Estimated by a model fitted to DFT

α-quartz SiO2, Hf on the Si sublattice directly beside As substituting for Si by ML-estimated HSE06 (remark: shallow levels aren't counted) → energy of the +1/-1 transition above the valence band top 4.12 eV
diamond-cubic Ge in Fd-3m, one Te atom in place of a host Ge atom in the first coordination shell of the Ge vacancy by ML-HSE06 (remark: shallow levels aren't counted) → (0/-1) level measured from the valence band maximum 0.23 eV
hexagonal GeO2, Ta occupying one Ge site adjacent to one La atom in place of a host Ge atom by ML-HSE06 (remark: shallow levels aren't counted) → energy of the +2/+1 transition above the valence band top 0.85 eV
cubic diamond (C), complex of silver substituting for carbon and an As_C substitution by ML-predicted HSE06 (remark: shallow levels aren't counted) → ε(+1/0) − E_V 0.48 eV
alpha-CaF2, Na on Ca's site next to Sb on Ca's site by ML-estimated HSE06 (remark: shallow levels aren't counted) → transition level above valence band (-3/-4) 9.1 eV
monoclinic HfO2, interstitial Cr atom and In at a site normally held by Hf on neighbouring sites by ML-predicted HSE06 (remark: shallow levels aren't counted) → -2/-3 thermodynamic level (from VBM) 5.49 eV
bulk 2H-WSe2, nearest-neighbor pair of a Sn_W substitution and a fluorine atom occupying a selenium site by surrogate HSE06 (remark: shallow levels aren't counted) → transition level above valence band (0/-1) 0.2 eV
theta-Al2O3, complex of In replacing an Al atom and N in place of one O atom by surrogate HSE06 (remark: shallow levels aren't counted) → transition level above valence band (+2/+1) 0.45 eV
zircon (ZrSiO4), Fe_i-H_i pair by ML-estimated HSE06 (remark: shallow levels aren't counted) → transition level above valence band (0/-1) 5.06 eV
bixbyite In2O3 in Ia-3, K interstitial paired with Zn at a site normally held by In at nearest-neighbour distance by ML-HSE06 (remark: shallow levels aren't counted) → energy of the +1/0 transition above the valence band top 0.45 eV
diamond cubic elemental silicon, defect pair of an interstitial vanadium atom and an interstitial Li atom by surrogate HSE06 (remark: shallow levels aren't counted) → (+2/+1) thermodynamic transition level above the valence band edge 0.53 eV
Hf0.5Zr0.5O2 in hafnia's polar orthorhombic form, with Hf and Zr in alternate (001) planes, Ge on the Hf sublattice and Y on the Zr sublattice side by side by estimated HSE06 (remark: shallow levels aren't counted) → thermodynamic charge transition level (+1/0) from the valence band 0.63 eV
4H-SiC, complex of a Bi_Si substitution and substitutional O on the C sublattice by ML-estimated HSE06 (remark: shallow levels aren't counted) → transition level above valence band (0/-1) 2.66 eV
rutile SnO2, N on the O sublattice immediately neighbouring the N interstitial by ML-predicted HSE06 (remark: shallow levels aren't counted) → thermodynamic charge transition level (+4/+2) from the valence band 0.38 eV
zinc-blende GaAs in F-43m, As on Ga's site next to Zr on Ga's site by ML-estimated HSE06 (remark: shallow levels aren't counted) → location of ε(+2/+1) above the valence band edge 0.43 eV
wurtzite ZnO in P63mc, substitutional S on the O sublattice beside Mn on the Zn site by ML-estimated HSE06 (remark: shallow levels aren't counted) → transition level for +1/0 relative to the VBM 1.11 eV
wurtzite BeO, one P atom in place of a host O atom adjacent to the Zr_Be substitutional defect by ML-HSE06 (remark: shallow levels aren't counted) → +2/+1 level, VBM-referenced 1.77 eV
h-BN, cadmium in place of one boron atom paired with indium on the boron site by ML-estimated HSE06 (remark: shallow levels aren't counted) → 0/-1 ionization level above the VBM 2.17 eV
alpha-GaN, Ge on Ga's site next to Re on Ga's site by ML-estimated HSE06 (remark: shallow levels aren't counted) → energy of the +4/+3 transition above the valence band top 0.18 eV
monoclinic ZrO2, Ba_Zr substitution next to a Ta_Zr substitution by ML-predicted HSE06 (remark: shallow levels aren't counted) → ε(+2/+1) above the valence band maximum 0.54 eV
zinc-blende GaP, P_Ga-Zr_Ga pair by estimated HSE06 (remark: shallow levels aren't counted) → location of ε(+2/+1) above the valence band edge 0.73 eV
β-Si3N4 in P63/m, one O atom in an interstitial position directly beside the K_i defect by surrogate HSE06 (remark: shallow levels aren't counted) → ε(+1/-1) referenced to the valence band edge 1.77 eV
B1 MgO, one Re atom in place of a host Mg atom next to a single Sr atom replacing Mg by ML-predicted HSE06 (remark: shallow levels aren't counted) → energy of the +2/+1 transition above the valence band top 3.42 eV
zinc-blende GaSb, Sc_Ga-V_Ga complex by ML-estimated HSE06 (remark: shallow levels aren't counted) → ε(-2/-3) referenced to the valence band edge 0.44 eV
bulk 2H-MoS2, Si on S's site next to Zn on Mo's site by ML-estimated HSE06 (remark: shallow levels aren't counted) → thermodynamic charge transition level (-2/-3) from the valence band 1.32 eV
wurtzite AlN in P63mc, Te_N-V_N pair by ML-HSE06 (remark: shallow levels aren't counted) → transition level above valence band (+4/+3) 0.4 eV
zinc-blende ZnS, complex of interstitial C and the Ag-on-Zn substitution at nearest-neighbour separation by surrogate HSE06 (remark: shallow levels aren't counted) → thermodynamic -1/-2 level above the valence band 3.07 eV
hafnon, HfSiO4, Na on the Si site paired with O on the Hf site by ML-estimated HSE06 (remark: shallow levels aren't counted) → ε(-5/-6) above the valence band maximum 5.55 eV
sinoite (Si2N2O), Sr substituting for Si next to a vacant O site by surrogate HSE06 (remark: shallow levels aren't counted) → E(+2/+1) − E_VBM 0.76 eV
β-Ga2O3, Sn on Ga's site next to interstitial C by ML-HSE06 (remark: shallow levels aren't counted) → thermodynamic +3/+2 level above the valence band 2.06 eV
α-SnO in P4/nmm, first-neighbour pair formed by K occupying one Sn site and Sr on the Sn sublattice by ML-estimated HSE06 (remark: shallow levels aren't counted) → E(0/-1) − E_VBM 0.22 eV
InGaZnO4 in P2/m, calcium atom occupying a gallium site paired with tin on the indium site, an ordered alloy by ML-predicted HSE06 (remark: shallow levels aren't counted) → +1/0 charge-state transition energy above the VBM 0.26 eV